ML-HSE06 gives Al on Ca's site in Ca6AlN5 (P63/mcm) (remark: further charges may be stable) a (0/+1) CTL above the VBM of 1.75 eV.
ML-r2SCAN+rVV10 with HSE06 band edges predicts that Sr on Cs's site in CsOH·3H2O (P21/c) (remark: further charges may be stable) has a (0/+1) CTL above the VBM of 6.32 eV.
ML-HSE06 gives yttrium substituting for cadmium (Y_Cd) in Cd3 Hg1 S4 (Pmn21) (remark: further charges may be stable) a (0/+1) CTL above the VBM of 1.72 eV.
ML-PBE0 gives vanadium substituting for beryllium in Al1 Be2 Nb1 O12 W2 (F-43m) (remark: further charges may be stable) a (0/+1) CTL above the VBM of 3.46 eV.
ML-DD-RSH-CAM gives arsenic substituting for germanium (As_Ge) in germanium disulphide (GeS2) (I41/acd) (remark: further charges may be stable) a (0/+1) CTL above the VBM of 2.33 eV.
ML-r2SCAN with HSE06 band edges predicts that cobalt substituting for bismuth (Co_Bi) in Bi6 Hf1 O16 P2 (C2) (remark: further charges may be stable) has a (0/+1) CTL above the VBM of 0.79 eV.
ML-r2SCAN with HSE06 band edges predicts that tungsten substituting for tantalum (W_Ta) in F1 O3 Ta1 Zn1 (P-1) (remark: further charges may be stable) has a (0/+1) CTL above the VBM of 4.10 eV.
ML-HSE06 predicts that copper in an interstitial position (Cu_i) in zirconium disulphide (ZrS2) (R-3m) (remark: further charges may be stable) has a (0/+1) CTL above the VBM of 1.64 eV.
ML-r2SCAN with HSE06 band edges predicts that Zr on Y's site in YZn3N3 (P63/mmc) (remark: further charges may be stable) has a (0/+1) CTL above the VBM of 1.83 eV.
ML-r2SCAN with HSE06 band edges predicts that a nitrogen-on-gallium antisite defect (N_Ga) in Ga2 N4 W1 (P21) (remark: further charges may be stable) has a (0/+1) CTL above the VBM of 1.48 eV.
ML-r2SCAN+rVV10 with HSE06 band edges predicts that antimony substituting for selenium (Sb_Se) in Cs1 Se3 Sn1 (P-1) (remark: further charges may be stable) has a (0/+1) CTL above the VBM of 1.07 eV.
ML-r2SCAN with HSE06 band edges gives a neptunium interstitial (Np_i) in Ca3 Np1 O6 (R-3) (remark: further charges may be stable) a (0/+1) CTL above the VBM of 3.47 eV.
ML-HSE06 predicts that fluorine substituting for oxygen (F_O) in sillenite-type Bi12GeO20 (remark: further charges may be stable) has a (0/+1) CTL above the VBM of 3.47 eV.
ML-r2SCAN with HSE06 band edges predicts that O on N's site in ScAlN2 (I-42d) (remark: further charges may be stable) has a (0/+1) CTL above the VBM of 3.63 eV.
ML-HSE06 gives phosphorus substituting for silicon (P_Si) in lanthanum pyrosilicate (La2Si2O7) (C2/m) (remark: further charges may be stable) a (0/+1) CTL above the VBM of 5.32 eV.
ML-HSE06 gives O vacancy in ScAlGeO (P63mc) (remark: further charges may be stable) a (0/+1) CTL above the VBM of 0.19 eV.
ML-r2SCAN with HSE06 band edges gives chlorine substituting for oxygen (Cl_O) in distrontium titanate (Sr2TiO4) (I4/mmm) (remark: further charges may be stable) a (0/+1) CTL above the VBM of 3.51 eV.
ML-r2SCAN with HSE06 band edges predicts that hydrogen in an interstitial position (H_i) in Nb3 Sb2 Te5 (I-43m) (remark: further charges may be stable) has a (0/+1) CTL above the VBM of 1.09 eV.
ML-r2SCAN with HSE06 band edges gives aluminum substituting for vanadium (Al_V) in gurimite (barium orthovanadate) (remark: further charges may be stable) a (0/+1) CTL above the VBM of 0.94 eV.
ML-r2SCAN with HSE06 band edges predicts that hydrogen in an interstitial position (H_i) in Al1 Ga1 Mg1 N4 Si1 (Pc) (remark: further charges may be stable) has a (0/+1) CTL above the VBM of 3.40 eV.
ML-r2SCAN with HSE06 band edges gives vanadium substituting for tin in Rb1 S4 Sn1 (P21/c) (remark: further charges may be stable) a (0/+1) CTL above the VBM of 0.64 eV.
ML-HSE06 predicts that scandium substituting for magnesium (Sc_Mg) in magnesium monosulfide (MgS) (R3m) (remark: further charges may be stable) has a (0/+1) CTL above the VBM of 3.74 eV.
ML-r2SCAN with HSE06 band edges gives a tungsten-on-scandium antisite defect (W_Sc) in O6 Sc2 W1 (P212121) (remark: further charges may be stable) a (0/+1) CTL above the VBM of 3.83 eV.
ML-DD-RSH-CAM gives oxygen substituting for sulfur (O_S) in Rh1 S1 Si1 (P21/c) (remark: further charges may be stable) a (0/+1) CTL above the VBM of 0.09 eV.